Surrogate-model predictions

crystal & method & remark & work of separation [J/m²] \\
\hline
Pnma Ba3GeO(010)/Fm-3m RbI(100) & ML-predicted r2SCAN+rVV10 & - & 0.46 \\
C2/c BiVO4(010)/Pca21 HfO2(100) & ML-predicted r2SCAN+rVV10 & - & 2.32 \\
Pm-3m NbIr3(111)/Fd-3m LaRu2(111) & ML-predicted r2SCAN+rVV10 & - & 3.75 \\
Pnma MgB4(100)/R-3m RbNdSe2(0001) & ML-predicted r2SCAN+rVV10 & - & 0.56 \\
Immm Nb3B4(001)/P63/mmc BaAgSb(10-12) & ML-predicted r2SCAN+rVV10 & this method failed a lab check: work of separation & 1.95 \\
Fm-3m Cu(111)/R-3m RbLaSe2(10-14) & ML-predicted r2SCAN+rVV10 & this method failed a lab check: work of separation & 0.87 \\
Fm-3m CoSi2(111)/I4/mcm Pt3Ge(101) & ML-predicted r2SCAN+rVV10 & - & 3.3 \\
Cmcm HfGe2(021)/R-3m Ge4As2Te7(0001) & ML-predicted r2SCAN+rVV10 & this method failed a lab check: work of separation & 0.52 \\
Pm-3m MgAu(100)/P-3m1 CaMg2N2(0001) & ML-predicted r2SCAN+rVV10 & this method failed a lab check: work of separation & 1.24 \\
R-3m HgIn(10-14)/Pna21 ZnSiN2(100) & ML-predicted r2SCAN+rVV10 & this method failed a lab check: work of separation & 1.4 \\
Pm-3m ThTe(110)/P63/mmc LiO(0001) & ML-predicted r2SCAN+rVV10 & this method failed a lab check: work of separation & 5.92 \\
P6/mmm LaCu2(0001)/Pnma Pt3Ge2(001) & ML-predicted r2SCAN+rVV10 & - & 2.43 \\
P21/m TiS3(10-1)/Pm-3m CsBr(110) & ML-predicted r2SCAN+rVV10 & - & 0.28 \\
P6422 TaSi2(10-10) on Fm-3m TaC(100) & ML-predicted r2SCAN+rVV10 & - & 2.58 \\
P4/mmm MnIr(101)/Fm-3m Co(110) & ML-predicted r2SCAN+rVV10 & - & 4.33 \\
I4/mmm VNi3(101)/P63mc ZnO(0001)A & ML-predicted r2SCAN+rVV10 & this method failed a lab check: work of separation & 3.8 \\